Estimates, from a fitted model

Columns: ML-estimated highest phonon frequency [cm⁻¹]; ML-estimated bulk modulus [GPa]; ML-estimated thermal conductivity λ [W m⁻¹ K⁻¹]; ML-estimated Young's modulus E [GPa]; ML-estimated formation energy [eV per atom]
In3Hf2Ag3O10: 692 143 2.7 120 -2.0
SrBrI: 148 25.4 0.74 29 -2.2
F-43m CrCoSb: 270 124 7.0 150 -0.12
CuSmO3: 596 164 4.2 180 -2.3
CoAl2BaO5: 905 102 2.6 120 -2.9
SbTaW: 235 168 13 190 -0.09
C2Mg11N10: 1906 93 5.6 110 -0.8
RbCd2Sb2: 143 27.7 1.0 28 -0.33